Output of a DFT surrogate for real and hypothetical materials (not first-principles results):

We ran ML-r²SCAN+rVV10 with HSE06 band edges on monolayer GeS on Mg(0001) (remark: this method failed a lab check) and found that its Ec − EF at the interface is 0.69 eV.

We ran ML-DFT (r2SCAN) on orthorhombic Ti2Nb3Fe10Mg5 [Immm, orthorhombic] and found that its G-modulus is 56 GPa.

When the hexagonal close-packed lutetium(10-10)/fcc copper(100) interface, coincidence cell 2 is calculated with ML-r²SCAN+rVV10 (remark: this method failed a lab check), the interface separation energy is 3.20 J/m2.

When a film of lanthanum monogermanide on aluminum nitride (10-10) is calculated with ML-r²SCAN with HSE06 band edges (remark: this method failed a lab check), the Ec − EF at the interface is 2.39 eV.

We ran ML-r²SCAN+rVV10 on monoclinic Tl3Ce2NpS6 [C2/m, monoclinic] and found that its heat of formation is -1.64 eV per atom.

We ran ML-r²SCAN+rVV10 on (In2O3)0.408(SiO2)0.394(WO3)0.197 glass (remark: a learned potential made the glass) and found that its Young's modulus (Y) is 82 GPa.

We ran ML-DFT (r2SCAN) on a pair of Hf_Ta and Ta_Hf antisite defects in hexagonal Ta2HfC [P63/mmc, hexagonal] (charge: 0) and found that its energy cost of swapping two nearby atoms is 0.31 eV.

We ran an ML model of a learned potential on amorphous Se57Sr32Y11 oxynitride with 36% N and found that its mass density (ρ) is 4.23 g cm⁻³.

When rhombohedral CoNi2CuAl4 [R-3m, rhombohedral] is calculated with ML-DFT (r2SCAN), the heat of formation is -0.51 eV per atom.

We ran ML-r²SCAN+rVV10 on amorphous Sr41Ta40Hf19 oxide (remark: a learned potential made the glass) and found that its mass density (ρ) is 6.83 g cm⁻³.

We ran ML-DFT (r2SCAN) on crystalline W3Zr on top of a-ZrO2, interfacial oxygen 2 nm⁻² (remark: a learned potential made the glass; this method failed a lab check) and found that its eWF is 3.82 eV.

When Cmcm ZrSi2(010) on Fd-3m Mg2GeO4(111) is calculated with ML-r²SCAN+rVV10 with HSE06 band edges (remark: this method failed a lab check), the Ec − EF at the interface is 0.95 eV.

When GeSi2N4 [Fd-3m] is calculated with ML-DFT (r2SCAN), the conduction-band effective mass is 0.41 m_0.

When monoclinic ordered Sc0.5In0.5N [Pm, monoclinic] is calculated with ML-DFT (r2SCAN), the predicted energy band gap is 1.54 eV.

We ran ML-hybrid DFT (HSE06) on monoclinic CdAsOSe2 [C2/m, monoclinic] and found that its predicted energy band gap is 0.95 eV.

When a neutral S vacancy in La31Sb9Se2S9 [P63/mmc] (S-rich) is calculated with ML-r²SCAN+rVV10, the ΔEf is 5.10 eV.

When triclinic C24H16Cu4N30 [P-1, triclinic] is calculated with ML-r²SCAN+rVV10, the heat of formation is 0.22 eV per atom.

We ran ML-r²SCAN+rVV10 with HSE06 band edges on R-3m BaNiF6(11-20) on R-3m RbHoS2(0001) (remark: 4f levels left out) and found that its barrier height for holes going from BaNiF6 to RbHoS2 is -3.29 eV.

When BaTi7Re2O18 [P-31m] is calculated with ML-r²SCAN+U, the predicted energy band gap is 0.26 eV.

We ran ML-DFT (r2SCAN) on a tetragonal Ca4AsPO(100) slab [I4mm, tetragonal] (from the bulk band edges) and found that its valence band maximum below the vacuum level is 3.42 eV.

We ran an ML model of a dielectric-dependent hybrid+SOC on the La0.5Bi0.5Al0.25Sc0.75O3/LaAl0.75Sc0.25O3 heterojunction grown on BiAl0.5Sc0.5O3(001) (remark: this method failed a lab check) and found that its barrier height for electrons going from La0.5Bi0.5Al0.25Sc0.75O3 to LaAl0.75Sc0.25O3 is 1.37 eV.

When monoclinic CaSiS3 [C2/c, monoclinic] is calculated with ML-DFT (r2SCAN), the high-frequency dielectric constant ε∞ is 4.56.

When NaPu2F6 [I4/mmm] is calculated with ML-hybrid DFT (HSE06), the predicted energy band gap is 0.00 eV.

When In0.0625Al0.4375Ga0.5N/AlN on GaN(0001) is calculated with ML-HSE06+SOC (remark: this method failed a lab check), the barrier height for electrons going from In0.0625Al0.4375Ga0.5N to AlN is 1.10 eV.